Machine-learning estimates, not calculations

{"compound": "Sr2In2O5(100)/InGaO3(11-20)", "method": "ML-predicted r2SCAN+rVV10", "ideal work of separation (W_sep) [J/m²]": 1.75}
{"compound": "VB(010)/rhombohedral GeTe(11-20)", "method": "ML-predicted r2SCAN+rVV10", "remark": "this method failed a lab check: work of separation", "ideal work of separation (W_sep) [J/m²]": 3.39}
{"compound": "PdTe(0001)/GaSb(110)", "method": "ML-predicted r2SCAN+rVV10", "remark": "this method failed a lab check: work of separation", "ideal work of separation (W_sep) [J/m²]": 1.21}
{"compound": "hexagonal Co(0001)/Nb5N6(0001)", "method": "ML-predicted r2SCAN+rVV10", "ideal work of separation (W_sep) [J/m²]": 2.56}
{"compound": "Ta5Si3(101)/SrIn2O4(100)", "method": "ML-predicted r2SCAN+rVV10", "remark": "this method failed a lab check: work of separation", "ideal work of separation (W_sep) [J/m²]": 3.71}
{"compound": "NiS(11-20)/tetragonal MoO2(101)", "method": "ML-predicted r2SCAN+rVV10", "ideal work of separation (W_sep) [J/m²]": 1.11}
{"compound": "In(110)/TmIn3(111)", "method": "ML-predicted r2SCAN+rVV10", "ideal work of separation (W_sep) [J/m²]": 1.27}
{"compound": "HoRh(111)/NbIr3(111)", "method": "ML-predicted r2SCAN+rVV10", "ideal work of separation (W_sep) [J/m²]": 3.97}
{"compound": "P6222 NbGe2(0001) on Pm-3m SmRh(111)", "method": "ML-predicted r2SCAN+rVV10", "ideal work of separation (W_sep) [J/m²]": 3.41}
{"compound": "Ni3Sn4(001)/GdSb(100)", "method": "ML-predicted r2SCAN+rVV10", "ideal work of separation (W_sep) [J/m²]": 1.49}
{"compound": "Pbca PdSe2(001) on Fm-3m LiBr(100)", "method": "ML-predicted r2SCAN+rVV10", "ideal work of separation (W_sep) [J/m²]": 0.22}
{"compound": "RbF(100)/DyNiSb(100)", "method": "ML-predicted r2SCAN+rVV10", "ideal work of separation (W_sep) [J/m²]": 0.64}
{"compound": "Pm-3m BaNbO3(100) on Pnma BeAl2O4(010)", "method": "ML-predicted r2SCAN+rVV10", "remark": "this method failed a lab check: work of separation", "ideal work of separation (W_sep) [J/m²]": 1.45}
{"compound": "Mo2C(101)/BaZrO3(110)", "method": "ML-predicted r2SCAN+rVV10", "remark": "this method failed a lab check: work of separation", "ideal work of separation (W_sep) [J/m²]": 1.84}
{"compound": "Tl(10-10)/TaTe2(20-1)", "method": "ML-predicted r2SCAN+rVV10", "ideal work of separation (W_sep) [J/m²]": 0.67}
{"compound": "tetragonal PbTiO3(100)/LaCuOS(102)", "method": "ML-predicted r2SCAN+rVV10", "ideal work of separation (W_sep) [J/m²]": 1.48}
{"compound": "P3121 GaPO4(10-10) on P63mc AlN(11-20)", "method": "ML-predicted r2SCAN+rVV10", "ideal work of separation (W_sep) [J/m²]": 1.45}
{"compound": "RuSi(110)/Li2Te(110)", "method": "ML-predicted r2SCAN+rVV10", "ideal work of separation (W_sep) [J/m²]": 1.15}
{"compound": "I-42d CuGaSe2(101) on F-43m CdS(110)", "method": "ML-predicted r2SCAN+rVV10", "ideal work of separation (W_sep) [J/m²]": 0.53}
{"compound": "Mo3B2(100)/TiC(100)", "method": "ML-predicted r2SCAN+rVV10", "ideal work of separation (W_sep) [J/m²]": 4.33}
{"compound": "YPO4(110)/SiO2(001) [P41212]", "method": "ML-predicted r2SCAN+rVV10", "ideal work of separation (W_sep) [J/m²]": 1.91}
{"compound": "NiMnSb(110)/TiSi2(010) [Fddd]", "method": "ML-predicted r2SCAN+rVV10", "ideal work of separation (W_sep) [J/m²]": 2.39}
{"compound": "Sc(0001) on C-ended WC(0001) (tungsten carbide structure)", "method": "ML-predicted r2SCAN+rVV10", "remark": "this method has passed no lab check, and failed one on pairs that react", "separation work [J/m²]": 7.85}
{"compound": "TiSi2(010) [Cmcm]/Ba2ZnBi2(010)", "method": "ML-predicted r2SCAN+rVV10", "remark": "this method failed a lab check: work of separation", "ideal work of separation (W_sep) [J/m²]": 1.1}
{"compound": "Ni3Sn4(100)/TiSi(110)", "method": "ML-predicted r2SCAN+rVV10", "ideal work of separation (W_sep) [J/m²]": 2.8}
{"compound": "HfSe2(0001)/InVO4(010)", "method": "ML-predicted r2SCAN+rVV10", "ideal work of separation (W_sep) [J/m²]": 0.24}
{"compound": "Po(100)/RbI(100)", "method": "ML-predicted r2SCAN+rVV10", "remark": "this method failed a lab check: work of separation", "ideal work of separation (W_sep) [J/m²]": 0.31}
{"compound": "VNi3(101)/SrTl(110)", "method": "ML-predicted r2SCAN+rVV10", "ideal work of separation (W_sep) [J/m²]": 2.83}
{"compound": "La(111) bonded to GaN(10−10)", "method": "ML-predicted r2SCAN+rVV10", "remark": "this method failed its lab check", "separation work [J/m²]": 2.64}
{"compound": "PdGe(101)/NbB(111)", "method": "ML-predicted r2SCAN+rVV10", "ideal work of separation (W_sep) [J/m²]": 3.26}
{"compound": "ThSe(100)/VN(100)", "method": "ML-predicted r2SCAN+rVV10", "ideal work of separation (W_sep) [J/m²]": 1.72}
{"compound": "Rh(111) on TiAl-ended Ti3AlC(001) (antiperovskite structure)", "method": "ML-predicted r2SCAN+rVV10", "remark": "this method has passed no lab check, and failed one on pairs that react", "separation work [J/m²]": 4.83}